A fitted model's guesses for real and hypothetical materials (not first-principles results)

IrAs$_{3}$(110) [Im$\bar{3}$] contacted by Ru$_{7}$B$_{3}$(11$\bar{2}$0) [P6$_{3}$mc] by ML-r2SCAN+rVV10 with HSE06 band edges (remark: this method failed a lab check) → barrier height Φ$_{Bp}$ -0.33 eV
Fd-3m LiGa(110) on P-3m1 SrZn2P2(0001) by ML-r2SCAN+rVV10 with HSE06 band edges (remark: this method failed a lab check) → barrier height Φ$_{Bp}$ 0.78 eV
BiCuS$_{2}$(001) [Pnma] contacted by Mo(100) [Im$\bar{3}$m] by ML-r2SCAN+rVV10 with HSE06 band edges (remark: this method failed a lab check) → barrier height Φ$_{Bp}$ 0.96 eV
BaSrTi$_{2}$O$_{6}$(110) [I4mm] [perovskite (100)] contacted by NbN(10$\bar{1}$0) [P$\bar{6}$m2] by ML-r2SCAN+rVV10 with HSE06 band edges (remark: this method failed a lab check) → barrier height Φ$_{Bp}$ 2.67 eV
SrS(100) [Fm$\bar{3}$m] contacted by Ba$_{3}$SnO(100) [Pm$\bar{3}$m], fit 2 by ML-r2SCAN+rVV10 with HSE06 band edges (remark: this method failed a lab check) → barrier height Φ$_{Bp}$ 2.88 eV
MgSiAs$_{2}$(100) [I$\bar{4}$2d] contacted by TiW(110) [Fd$\bar{3}$m] [bcc (110)] by ML-r2SCAN+rVV10 with HSE06 band edges (remark: this method failed a lab check) → barrier height Φ$_{Bp}$ 1.00 eV
BeSe(111)A [F$\bar{4}$3m] contacted by CuSe$_{2}$(010) [Pnnm] by ML-r2SCAN+rVV10 with HSE06 band edges (remark: this method failed a lab check) → barrier height Φ$_{Bp}$ 0.57 eV
P-6m2 WN(10-10) on Pnma SrV2O6(100) by ML-r2SCAN+rVV10 with HSE06 band edges (remark: this method failed a lab check) → barrier height Φ$_{Bp}$ 3.78 eV
SnSe(010) [Cmcm] contacted by RuAl(110) [Pm$\bar{3}$m] by ML-r2SCAN+rVV10 with HSE06 band edges (remark: this method failed a lab check) → barrier height Φ$_{Bp}$ 0.43 eV
YAlO$_{3}$(11$\bar{2}$0) [R$\bar{3}$c] contacted by Fe$_{4}$N(110) [Pm$\bar{3}$m], fit 3 by ML-r2SCAN+rVV10 with HSE06 band edges (remark: this method failed a lab check) → barrier height Φ$_{Bp}$ 3.95 eV
LaTaO$_{4}$(100) [P2$_{1}$/c] contacted by Na(110) [Im$\bar{3}$m] by ML-r2SCAN+rVV10 with HSE06 band edges (remark: this method failed a lab check) → barrier height Φ$_{Bp}$ 4.62 eV
Fd-3m ZrMo2(100) on F-43m BN(100), fit 2 by ML-r2SCAN+rVV10 with HSE06 band edges (remark: this method failed a lab check) → barrier height Φ$_{Bp}$ 2.89 eV
NbFeSb(110) [F$\bar{4}$3m] contacted by Mo$_{2}$N(101) [I4$_{1}$/amd] by ML-r2SCAN+rVV10 with HSE06 band edges (remark: this method failed a lab check) → barrier height Φ$_{Bp}$ 0.66 eV
Fm-3m Co2MnGe(110) on R-3m KSmS2(0001), fit 2 by ML-r2SCAN+rVV10 with HSE06 band edges (remark: this method failed a lab check; 4f levels left out) → barrier height Φ$_{Bp}$ 0.19 eV
Im-3m W(110) on Fm-3m K2Pt(111) by ML-r2SCAN+rVV10 with HSE06 band edges (remark: this method failed a lab check) → barrier height Φ$_{Bp}$ 1.70 eV
I4/mcm CuAl2(101) on I4/mmm Bi2O2Se(101) by ML-r2SCAN+rVV10 with HSE06 band edges (remark: this method failed a lab check) → barrier height Φ$_{Bp}$ 1.53 eV
R-3m PtCoO2(0001) on Fm-3m KBr(100) by ML-r2SCAN+rVV10 with HSE06 band edges (remark: this method failed a lab check) → barrier height Φ$_{Bp}$ 4.37 eV
Ca$_{3}$SnO(100) [Pm$\bar{3}$m] contacted by TiAlN$_{2}$(001) [P4/mmm] [rock salt (100)] by ML-r2SCAN+rVV10 with HSE06 band edges (remark: this method failed a lab check) → barrier height Φ$_{Bp}$ -0.06 eV
Fm-3m NbN(100) on F-43m BN(110) by ML-r2SCAN+rVV10 with HSE06 band edges (remark: this method failed a lab check) → barrier height Φ$_{Bp}$ 3.16 eV
R-3m Bi(01-12) on P212121 GeF2(101) by ML-r2SCAN+rVV10 with HSE06 band edges (remark: this method failed a lab check) → barrier height Φ$_{Bp}$ 3.20 eV
KBr(100) [Fm$\bar{3}$m] contacted by Mn$_{2}$Au(001) [I4/mmm], fit 2 by ML-r2SCAN+rVV10 with HSE06 band edges (remark: this method failed a lab check) → barrier height Φ$_{Bp}$ 3.69 eV
SnO(001) [P4/nmm] contacted by RuO$_{2}$(101) [P4$_{2}$/mnm] by ML-r2SCAN+rVV10 with HSE06 band edges (remark: this method failed a lab check) → barrier height Φ$_{Bp}$ 0.34 eV
MgB$_{4}$(101) [Pnma] contacted by Pt$_{2}$B(0001) [P6$_{3}$/mmc] by ML-r2SCAN+rVV10 with HSE06 band edges (remark: this method failed a lab check) → barrier height Φ$_{Bp}$ -0.28 eV
Ag$_{2}$ZnSnS$_{4}$(001) [I$\bar{4}$2m] contacted by TmAu(100) [Pm$\bar{3}$m] by ML-r2SCAN+rVV10 with HSE06 band edges (remark: this method failed a lab check; 4f levels left out) → barrier height Φ$_{Bp}$ 0.99 eV
Gd$_{2}$Ti$_{2}$O$_{7}$(110) [Fd$\bar{3}$m] contacted by Zr(0001) [P6$_{3}$/mmc] by ML-r2SCAN+rVV10 with HSE06 band edges (remark: this method failed a lab check; 4f levels left out) → barrier height Φ$_{Bp}$ 3.92 eV
Li$_{2}$S(111) [Fm$\bar{3}$m] contacted by Ti$_{3}$Al(0001) [P6$_{3}$/mmc] by ML-r2SCAN+rVV10 with HSE06 band edges (remark: this method failed a lab check) → barrier height Φ$_{Bp}$ 3.54 eV
GaGeTe(0001) [R$\bar{3}$m] contacted by Sc$_{3}$InN(100) [Pm$\bar{3}$m] by ML-r2SCAN+rVV10 with HSE06 band edges (remark: this method failed a lab check) → barrier height Φ$_{Bp}$ 0.32 eV
Sr$_{3}$P$_{4}$(010) [Fdd2] contacted by Al(100) [Fm$\bar{3}$m] by ML-r2SCAN+rVV10 with HSE06 band edges (remark: this method failed a lab check) → barrier height Φ$_{Bp}$ 0.87 eV
P63/mmc Sr(10-11) on I4/mcm CsN3(100) by ML-r2SCAN+rVV10 with HSE06 band edges (remark: this method failed a lab check) → barrier height Φ$_{Bp}$ 4.82 eV
RuAl$_{2}$(111) [Fddd] contacted by TaIr$_{3}$(110) [Pm$\bar{3}$m] by ML-r2SCAN+rVV10 with HSE06 band edges (remark: this method failed a lab check) → barrier height Φ$_{Bp}$ -0.25 eV
CuBr(110) [F$\bar{4}$3m] contacted by Zr(0001) [P6$_{3}$/mmc] by ML-r2SCAN+rVV10 with HSE06 band edges (remark: this method failed a lab check) → barrier height Φ$_{Bp}$ 1.46 eV
Pm-3m PrMg(111) on R-3 CoTiH6(01-12) by ML-r2SCAN+rVV10 with HSE06 band edges (remark: this method failed a lab check; 4f levels left out) → barrier height Φ$_{Bp}$ 1.53 eV